Estimated by a model fitted to DFT

Crystal; Functional; Remark; Result
I4/mcm Ta5Si3(110) on I4/mcm Nb5Ge3(110); ML-estimated r²SCAN+rVV10; -; work per unit area to separate the interface into two free surfaces 5.89 J/m²
cubic ScPt3(100)/cubic ScSe(100) junction; ML-estimated r²SCAN+rVV10; -; work per unit area to separate the interface into two free surfaces 3.17 J/m²
Ir(111)/NaF(001); ML-estimated r²SCAN+rVV10; this method failed a lab check: a work of adhesion's change between two substrates; reversible work per unit area to separate the interface into two free surfaces 0.48 J/m²
TiAl(101)/corundum-structured Ga2O3(11−20); ML-estimated r²SCAN+rVV10; this method failed a lab check: a work of adhesion's change between two substrates; reversible work per unit area to separate the interface into two free surfaces 2.62 J/m²